Estimated by a model fitted to DFT

film of FeB-type TiB(101) on tetragonal YSi2(001)
functional: surrogate r2SCAN+rVV10
interfacial work of separation: 3.3 J/m^2

film of orthorhombic CrB(111) on 3C-Ag(111)
functional: surrogate r2SCAN+rVV10
interfacial work of separation: 2.5 J/m^2

film of tetragonal Ti4O5(100) on hexagonal Co(10-10)
functional: surrogate r2SCAN+rVV10
interfacial work of separation: 3.6 J/m^2

Fm-3m Pt(100) on Immm Ti3B4(001)
functional: surrogate r2SCAN+rVV10
interfacial work of separation: 5.9 J/m^2

orthorhombic perovskite-type LaInO3(001)/AgMg(110) interface
functional: surrogate r2SCAN+rVV10
remark: this method failed a lab check: a work of adhesion's change between two substrates
interfacial work of separation: 1.8 J/m^2

film of AlB2-type ThNi2(0001) on cubic CoSi(111)
functional: surrogate r2SCAN+rVV10
interfacial work of separation: 4.2 J/m^2

film of TiSi2(010) [Fddd] on TaN(10-11) [P-6m2]
functional: surrogate r2SCAN+rVV10
interfacial work of separation: 3.4 J/m^2

P213 CoSi(110) on P4/nmm AcOBr(001)
functional: surrogate r2SCAN+rVV10
remark: this method failed a lab check: work of separation
interfacial work of separation: 0.2 J/m^2

film of MgCu2-type YPt2(110) on cubic TiW(110) [bcc (110)]
functional: surrogate r2SCAN+rVV10
interfacial work of separation: 4.3 J/m^2

film of face-centered cubic Pt(110) on FeSi-type PdGa(100)
functional: surrogate r2SCAN+rVV10
interfacial work of separation: 3.7 J/m^2

film of tetragonal Ta2Ni(110) on rhombohedral CaCO3(0001)
functional: surrogate r2SCAN+rVV10
remark: this method failed a lab check: work of separation
interfacial work of separation: 1.4 J/m^2

film of cubic PtSn2(111) on rhombohedral SmSI(0001)
functional: surrogate r2SCAN+rVV10
remark: this method failed a lab check: work of separation
interfacial work of separation: 0.4 J/m^2

film of body-centered cubic Na(110) on cubic ZrO2(110)
functional: surrogate r2SCAN+rVV10
remark: this method failed a lab check: work of separation
interfacial work of separation: 0.7 J/m^2

Fm-3m Au(111) on P63/mcm Hf5Ge3(0001)
functional: surrogate r2SCAN+rVV10
interfacial work of separation: 3.7 J/m^2

film of orthorhombic CaAg(010) on hexagonal Zn(0001)
functional: surrogate r2SCAN+rVV10
interfacial work of separation: 1.5 J/m^2

film of body-centered cubic Mo(111) on B3 BeTe(110)
functional: surrogate r2SCAN+rVV10
remark: this method failed a lab check: work of separation
interfacial work of separation: 2.3 J/m^2